Estimated by a model fitted to DFT

Ta5N6(0001)/Ti8C5(0001) junction by estimated r2SCAN+rVV10 → work of separation per unit area 2.76 J/m2
Nb(110)/Ag2SiO3(010) junction by estimated r2SCAN+rVV10 (remark: this method failed a lab check: work of separation) → work of separation per unit area 3.36 J/m2
V6C5(0001)/GaSb(111)A junction by estimated r2SCAN+rVV10 (remark: this method failed a lab check: work of separation) → work of separation per unit area 1.85 J/m2
ZrB2(0001)/CdTe(111)B junction by estimated r2SCAN+rVV10 (remark: this method failed a lab check: work of separation) → work of separation per unit area 2.54 J/m2
Ta2Se(001)/Ag(111) junction by estimated r2SCAN+rVV10 → work of separation per unit area 0.87 J/m2
Fd-3m LiGa(111) on P6222 NbSi2(0001) by estimated r2SCAN+rVV10 → work of separation per unit area 1.47 J/m2
RuO2(110)/TmIn3(110) junction by estimated r2SCAN+rVV10 → work of separation per unit area 3.2 J/m2
Fm-3m Co(110) on Pca21 HfO2(110) by estimated r2SCAN+rVV10 (remark: this method failed a lab check: work of separation) → work of separation per unit area 2.44 J/m2
Fm-3m Co2FeAl(110) on Pm-3n Mo3Ga(110) by estimated r2SCAN+rVV10 → work of separation per unit area 4.72 J/m2
NiAl(110)/Ca3Ti2O7(100) junction by estimated r2SCAN+rVV10 (remark: this method failed a lab check: work of separation) → work of separation per unit area 1.14 J/m2
In(110)/Ge2ON2(100) junction by estimated r2SCAN+rVV10 (remark: this method failed a lab check: work of separation) → work of separation per unit area 2.14 J/m2
Ti(0001)/Gd2BiO2(001) junction by estimated r2SCAN+rVV10 → work of separation per unit area 3.15 J/m2
Nb(110)/LaPO4(001) interface by estimated r2SCAN+rVV10 (remark: this method failed a lab check: a work of adhesion's change between two substrates) → interface separation energy 1.18 J/m2
Ba2ZnBi2(010)/polar orthorhombic ZrO2(100) junction by estimated r2SCAN+rVV10 → work of separation per unit area 0.82 J/m2
BaS(100)/SrTe(100) junction by estimated r2SCAN+rVV10 → work of separation per unit area 0.89 J/m2
RbTmO2(10-14)/BeF2(10-11) junction by estimated r2SCAN+rVV10 → work of separation per unit area 0.82 J/m2